Mg63Fe16Ti11Co10 metallic glass by ML-r2SCAN (remark: a learned potential made the glass) → mass density ρm 3.12 g/cm^3
amorphous As42S58 by ML-r2SCAN+rVV10 (remark: a learned potential made the glass) → mass density ρm 3.15 g/cm^3